Estimated by a model fitted to DFT

{"formula": "monoclinic Hf2Te(100) on top of rhombohedral CdCl2(0001)", "xc": "ML-estimated r²SCAN+rVV10", "remark": "this method failed a lab check: work of separation", "interface separation energy [J/m2]": 0.44}
{"formula": "P-3m1 TiTe2(0001) on P6/mmm SrPd5(10-10)", "xc": "ML-estimated r²SCAN+rVV10", "interface separation energy [J/m2]": 1.65}
{"formula": "tetragonal WB(001) on top of tetragonal PaAs2(001)", "xc": "ML-estimated r²SCAN+rVV10", "interface separation energy [J/m2]": 2.22}
{"formula": "tetragonal FePt(001) on top of face-centered cubic Pd(100)", "xc": "ML-estimated r²SCAN+rVV10", "interface separation energy [J/m2]": 5.53}
{"formula": "trigonal Mg3Sb2(10-11) on top of cubic Na2S(111)", "xc": "ML-estimated r²SCAN+rVV10", "interface separation energy [J/m2]": 0.69}
{"formula": "orthorhombic PtSi(100) on top of trigonal ZrTe2(0001)", "xc": "ML-estimated r²SCAN+rVV10", "interface separation energy [J/m2]": 0.67}
{"formula": "Mn5Si3-type Y5Si3(10-10) on top of orthorhombic Ca2SnO4(010)", "xc": "ML-estimated r²SCAN+rVV10", "remark": "this method failed a lab check: work of separation", "interface separation energy [J/m2]": 3.66}
{"formula": "cubic Ge(111) on top of cubic GaAs(111)A", "xc": "ML-estimated r²SCAN+rVV10", "interface separation energy [J/m2]": 1.51}
{"formula": "γ-Ni(100) on top of CsCl-type HoRh(110)", "xc": "ML-estimated r²SCAN+rVV10", "interface separation energy [J/m2]": 3.6}
{"formula": "hexagonal Zr3Al3C5(0001) on top of tetragonal BaTiO3(100)", "xc": "ML-estimated r²SCAN+rVV10", "remark": "this method failed a lab check: work of separation", "interface separation energy [J/m2]": 2.62}
{"formula": "tetragonal Mo5Ge3(101) on top of rhombohedral AgScO2(0001)", "xc": "ML-estimated r²SCAN+rVV10", "remark": "this method failed a lab check: work of separation", "interface separation energy [J/m2]": 2.58}
{"formula": "cubic YB12(110) on top of tetragonal Nb5Ge3(110)", "xc": "ML-estimated r²SCAN+rVV10", "interface separation energy [J/m2]": 4.9}
{"formula": "tetragonal Cu2ZnGeSe4(101) on top of tetragonal GeO2(101)", "xc": "ML-estimated r²SCAN+rVV10", "interface separation energy [J/m2]": 0.75}
{"formula": "hexagonal Ti(0001) on top of cubic MgAg(111)", "xc": "ML-estimated r²SCAN+rVV10", "interface separation energy [J/m2]": 2.79}
{"formula": "cubic AcH2(110) on top of TiSi2(001) (Fddd)", "xc": "ML-estimated r²SCAN+rVV10", "interface separation energy [J/m2]": 1.62}
{"formula": "cubic ThN(100) on top of D8m W5Si3(110)", "xc": "ML-estimated r²SCAN+rVV10", "interface separation energy [J/m2]": 2.47}
{"formula": "Sn(100) on BN(110) (zinc blende structure)", "xc": "ML-estimated r²SCAN+rVV10", "remark": "this method failed its lab check", "work of interfacial separation per unit area [J/m2]": 0.54}
{"formula": "SiC(111)B (F-43m) on top of t-HfO2(101)", "xc": "ML-estimated r²SCAN+rVV10", "interface separation energy [J/m2]": 2.67}
{"formula": "tetragonal WSi2(001) on top of rhombohedral Ni3S2(01-12)", "xc": "ML-estimated r²SCAN+rVV10", "interface separation energy [J/m2]": 3.31}
{"formula": "C2/c Pd5B2(100) on Cmcm Nb2B3(010)", "xc": "ML-estimated r²SCAN+rVV10", "interface separation energy [J/m2]": 4.08}
{"formula": "Fd-3m PrPt2(110) on Cmc21 Ag5SbS4(010)", "xc": "ML-estimated r²SCAN+rVV10", "remark": "this method failed a lab check: work of separation", "interface separation energy [J/m2]": 2.1}
{"formula": "cubic BaTe(100) on top of cubic CeO2(110)", "xc": "ML-estimated r²SCAN+rVV10", "interface separation energy [J/m2]": 0.59}
{"formula": "P2/c LuTaO4(010) on Cmc21 K2Se3(100)", "xc": "ML-estimated r²SCAN+rVV10", "interface separation energy [J/m2]": 0.42}
{"formula": "rock-salt NiO(100) on top of tetragonal SrO2(001)", "xc": "ML-estimated r²SCAN+rVV10", "interface separation energy [J/m2]": 0.83}
{"formula": "P63/mmc NiSb(0001) on P63/mmc Tm(0001)", "xc": "ML-estimated r²SCAN+rVV10", "interface separation energy [J/m2]": 3.81}
{"formula": "L12 TmIn3(110) on top of full-Heusler Co2FeSi(110)", "xc": "ML-estimated r²SCAN+rVV10", "interface separation energy [J/m2]": 2.62}
{"formula": "hexagonal Ti(10-10) on top of body-centered cubic W(100)", "xc": "ML-estimated r²SCAN+rVV10", "interface separation energy [J/m2]": 6.05}
{"formula": "orthorhombic YSi(001) on top of cubic ThO2(111)", "xc": "ML-estimated r²SCAN+rVV10", "remark": "this method failed a lab check: work of separation", "interface separation energy [J/m2]": 0.97}
{"formula": "orthorhombic In4Se3(010) on top of cubic InP(110)", "xc": "ML-estimated r²SCAN+rVV10", "interface separation energy [J/m2]": 0.5}
{"formula": "monoclinic Ag2SiS3(001) on top of chalcopyrite MgGeP2(110)", "xc": "ML-estimated r²SCAN+rVV10", "interface separation energy [J/m2]": 0.55}
{"formula": "P63/mmc V2AlC(0001) on P63/mmc Ti3Al(0001)", "xc": "ML-estimated r²SCAN+rVV10", "interface separation energy [J/m2]": 5.29}
{"formula": "body-centered cubic Na(110) on top of orthorhombic Cu3Ge(001)", "xc": "ML-estimated r²SCAN+rVV10", "interface separation energy [J/m2]": 1.29}